# Estimates from a network trained on simulations (not first-principles results)

[ML-DFT (r2SCAN)] Ca2Ni4ScAs3 in P-4m2, No. 115: opaque-surface solar absorptance α_sol = 50.2 %
[ML-r2SCAN+U shifted to the HSE06 gap] Y2BeMnO6 in P21/c, No. 14: threshold energy for direct absorption of 1 per micrometer = 4.03 eV